| crystal | symmetry | system | method | formation energy of a close antisite pair [eV] |
|---|---|---|---|---|
| tetragonal PuAl₂N₃ | P-4m2 | (Pu_Al + Al_Pu) defect complex, charge: 0 | ML-r2SCAN | 2.5 |
| Ga11O15N | P1 | N and O on each other's sites, charge: 0 | ML-r2SCAN | 0.2 |